Surrogate-model predictions

At the ML-predicted DFT-HSE06 level, the O_i-O_N complex in gallium nitride (GaN) shows an E_bind for EF = Ev + Eg/2 (energy released on pairing) of 0.4 eV.

At the ML-DFT-HSE06 level, the F_i-B_C complex in 4H-silicon carbide [P63mc, no. 186] shows an E_bind for EF = Ev + Eg/2 (energy released on pairing) of 0.64 eV.

At the ML-predicted DFT-HSE06 level, the Sn_W-Ca_W complex in 2H-tungsten disulfide shows an E_bind for Ca_W^0 + Sn_W^0 → (Ca_W-Sn_W)^0 (energy released on pairing) of 0.79 eV.

According to surrogate DFT-HSE06, O on N's site next to S on N's site in beta-Si3N4 [P63/m] has an E_bind for neutral pair from neutral constituents (energy released on pairing) of 2.18 eV.

According to surrogate DFT-HSE06, the V_O-Sc_Si complex in zircon-type hafnium silicate has an E_bind for Sc_Si^-1 + V_O^-1 → (Sc_Si-V_O)^-2 (energy released on pairing) of 0.2 eV.

According to ML-estimated DFT-HSE06, the P_Hf-Ba_Hf complex in monoclinic hafnia [P21/c, no. 14] has an E_bind for Ba_Hf^-2 + P_Hf^-3 → (Ba_Hf-P_Hf)^-5 (energy released on pairing) of -0.41 eV.

At the ML-predicted DFT-HSE06 level, As on Cu's site next to a vacancy of Cu in Cu2O [Pn-3m] shows an E_bind for As_Cu^+1 + V_Cu^-1 → (As_Cu-V_Cu)^0 (energy released on pairing) of 0.77 eV.

According to ML-estimated DFT-HSE06, B on Si's site next to Na on Si's site in alpha-quartz SiO2 [P3221] has an E_bind for EF = Ev + Eg/2 (energy released on pairing) of 0.15 eV.